* SrRhBi2 (Cmcm): ML-r²SCAN plasma frequency 3.51 eV